README: all listed values are machine-learned estimates of what the stated method would give and should not be cited as calculations or measurements. Some random noise has been added.

If you need the binding energy of the complex for neutral defects (isolated defects minus complex) for the Li(Zr)-S(i) associate in monoclinic ZrO2, ML-estimated HSE06 gives 3.97 eV.
In the ML-estimated HSE06 description of substitutional C on the O site adjacent to substitutional As on the O site in rutile germanium dioxide (P4₂/mnm, no. 136), the binding energy of the complex (isolated defects minus complex) for neutral defects is 2.0 eV.
Evaluating the complex binding energy for neutral pair from neutral constituents (positive if bound) for a vacancy–nickel defect pair (V_B–Ni_i) in h-boron nitride with ML-estimated HSE06 gives 7.6 eV.
ML-estimated HSE06 predicts the binding energy E$_b$ for neutral pair from neutral constituents (isolated defects minus complex) for N substituting for P next to O substituting for P in GaP to be 0.69 eV.
According to ML-estimated HSE06, the association energy (neutral defects, energy released on pairing) for a defect pair of an indium atom occupying a titanium lattice site and a phosphorus atom occupying an oxygen lattice site (In_Ti–P_O) in anatase titanium(IV) oxide equals 1.5 eV.
Density functional theory with ML-estimated HSE06 puts the binding energy Eb (isolated defects minus complex) for neutral pair from neutral constituents for a complex of Al replacing Ga and Nb replacing Ga in zinc-blende gallium monoarsenide at about 0.0 eV.
